{"formula": "Ba2BiTe", "sg": "Cmcm, no. 63", "xc": "ML-r2SCAN+rVV10", "ΔHf (incl. SOC) [eV/atom]": -1.5}
{"formula": "SrLaPdPt", "sg": "Amm2, no. 38", "xc": "ML-r2SCAN", "ΔHf (incl. SOC) [eV/atom]": -0.9}